These calculated values have been blurred a little, so none is exact

Formula & System & Method & Result \\
\hline
monoclinic HfO2 & C_O-Mg_Hf pair & approximate HSE06 & binding energy for E_F pinned at the conduction band's bottom -1.41 eV \\
wurtzite GaN & nearest-neighbour pair of substitutional Mn on the Ga site and the C-on-N substitution & approximate HSE06 & binding energy of the pair in charge state -1 0.19 eV \\